NH4Bi(HCO2)Cl2 (#15) / ML-r2SCAN+U+rVV10 / frequency of the uppermost LO branch as q → 0 3536 cm-1
amorphous Si94Bi6 oxide / ML-r2SCAN+rVV10 (remark: a learned potential made the glass) / mean cation coordination number 4.0